Surrogate-model predictions

With ML-predicted DFT-HSE06, we obtain for the Au–N complex (Au(Si)–N(C)) in 4H-carborundum (space group P63mc, hexagonal) an association energy for Au(Si)^3- + N(C)^+ -> (Au(Si)–N(C))^2- (positive = bound) of 2.46 eV. With estimated DFT-HSE06, we obtain for the Si–vacancy complex (Si(Te)–V(Zn)) in zinc telluride (space group F-43m, cubic) an association energy for Si(Te)^0 + V(Zn)^0 -> (Si(Te)–V(Zn))^0 (positive = bound) of 0.88 eV.